Surrogate-model predictions for materials that may not exist (not calculations).

When FrICl2 (No. 2) is calculated with ML-r2SCAN+rVV10, the enthalpy of formation is -1.3 eV per atom.

We ran ML-r2SCAN+U and HSE06 on RaW2O6 (No. 12) and found that its total (electronic + ionic) dielectric constant is 14.

When amorphous S47Lu32Ge21 oxide is calculated with ML-r2SCAN (remark: a learned potential made the glass), the static k value is 7.2.

We ran ML-r2SCAN on amorphous Co51Cu38Si11 (remark: a learned potential made the glass; the modulus is about 15% above a fully relaxed glass's) and found that its E-modulus is 128 GPa.

We ran an ML model of the study of a defect (r2SCAN+rVV10, against HSE06's band edges) on the point defect C_O in PbO (No. 57) (remark: further charges may be stable) and found that its defect formation energy E_f (EF at midgap, most favorable chemical potentials) is 3.6 eV.

We ran ML-r2SCAN on the (21-30) surface of Y2Co3Al (P63/mmc) and found that its surface energy per unit area is 1.6 J/m2.

We ran ML-HSE06 with spin–orbit coupling on Mg0.1875Zn0.8125O/In0.25Al0.3125Ga0.4375N on GaN(10−10) (remark: this method failed a lab check) and found that its conduction-band edge of In0.25Al0.3125Ga0.4375N above that of Mg0.1875Zn0.8125O is -0.2 eV.

When La3Zr6Zn7Ir (No. 74) is calculated with ML-r2SCAN, the room-temperature resistivity is 146 μΩ cm.

When Ti10Sn6B (No. 162) is calculated with ML-r2SCAN, the room-temperature resistivity is 84 μΩ cm.

We ran an ML model of a dielectric-dependent hybrid with spin–orbit coupling on a PbTiO3/Ca0.5Ba0.5HfO3 heterostructure, coherently strained to (001)-oriented K0.5Ag0.5NbO3 (remark: this method failed a lab check) and found that its valence-band edge of PbTiO3 above that of Ba0.5Ca0.5HfO3 is 1.5 eV.

We ran ML-r2SCAN on SrPt5Si (No. 123) and found that its bulk modulus K is 165 GPa.

We ran ML-r2SCAN with HSE06's shift on non-crystalline Ag22Ge13Se14S51 (at.%) (remark: a learned potential made the glass; this method failed a lab check) and found that its estimated optical gap E_opt from Tauc extrapolation is 1.4 eV.

When HoMgNi (No. 189) is calculated with ML-PBEsol (remark: 4f levels left out), the estimated band gap Eg is 0.0 eV.

When non-crystalline In2O3–ZnO–WO3 (62.6 mol% In2O3, 24.4 mol% ZnO, 13 mol% WO3) is calculated with ML-r2SCAN+rVV10 (remark: a learned potential made the glass), the E-modulus is 101 GPa.

We ran ML-r2SCAN+rVV10 with HSE06 band edges on monolayer antimonene on W(100) (remark: this method failed a lab check) and found that its Schottky barrier Φn is 1.1 eV.

We ran an ML model of a dielectric-dependent hybrid with spin–orbit coupling on a PbTi0.25Zr0.75O3/BaZrO3 heterostructure, coherently strained to (001)-oriented LaScO3 (remark: this method failed a lab check) and found that its conduction-band edge of BaZrO3 above that of PbZr0.75Ti0.25O3 is 0.9 eV.

We ran ML-r2SCAN+U on RbCrV2O7 (No. 13) (T = 300 K) and found that its lattice contribution to thermal conductivity in the isotopically pure limit is 4 W m-1 K-1.

We ran ML-r2SCAN+rVV10 on Ag(111) on B-ended ZrB2(0001) (aluminium diboride structure) (remark: this method failed a lab check) and found that its ideal work of separation (W_sep) is 2.9 J/m2.

When PaCuSi (P63/mmc) is calculated with ML-r2SCAN, the bulk modulus K is 135 GPa.

We ran an ML model of a dielectric-dependent hybrid with spin–orbit coupling on a NaSbO3/CaTiO3 heterostructure, coherently strained to (001)-oriented La0.5Bi0.5AlO3 (remark: this method failed a lab check) and found that its conduction-band edge of CaTiO3 above that of NaSbO3 is 1.1 eV.

When a PbSn0.25Hf0.75O3/KTaO3 heterostructure, coherently strained to (001)-oriented SrTiO3 is calculated with an ML model of a dielectric-dependent hybrid with spin–orbit coupling (remark: this method failed a lab check), the conduction-band edge of KTaO3 above that of PbHf0.75Sn0.25O3 is -0.3 eV.

We ran ML-HSE06 on the point defect V_O in Ti3SiO8 (No. 21) (remark: further charges may be stable) and found that its (0/1+) defect level above the top of the valence band is 3.9 eV.

We ran ML-r2SCAN on the K2Cd(CO3)2(10-11) surface (No. 166) and found that its surface energy per unit area is 0.4 J/m2.

When ZnB6O6 (No. 25) is calculated with ML-r2SCAN, the estimated band gap Eg is 1.3 eV.

When SrRb2BaBr6 (R-3) is calculated with ML-r2SCAN+rVV10, the enthalpy of formation is -2.2 eV per atom.

We ran an ML model of the study of adsorption in HSE06+D4 (starting from r2SCAN's structures) on the Y3Ir2(21-34) surface (No. 148) and found that its H* adsorption energy ΔE_ads (hybrid DFT, HSE06+D4) is -1.0 eV.

We ran ML-r2SCAN+rVV10 on the DyH2(111) [Fm-3m]/In6WO12(0001) [R-3] interface (remark: this method failed a lab check) and found that its separation work is 2.0 J/m2.

When Mg3BiSb (No. 156) is calculated with ML-r2SCAN and r2SCAN+rVV10, the total (electronic + ionic) dielectric constant is 27.

We ran ML-r2SCAN0 on La4NdAl2AsO12 (No. 2) (remark: without LO-TO splitting) and found that its highest phonon wavenumber at q = 0 (without LO–TO splitting) is 748 cm^-1.

When non-crystalline W46Co4B50 (at.%) is calculated with ML-r2SCAN (remark: a learned potential made the glass), the density (d) is 14.1 g cm⁻³.

We ran ML-r2SCAN on TmHfMgTaNbC2 (No. 166) and found that its bulk modulus K is 126 GPa.

We ran ML-r2SCAN on amorphous Si51Sr49 oxynitride with 39% N (remark: a learned potential made the glass) and found that its ΔE_form is -2.4 eV per atom.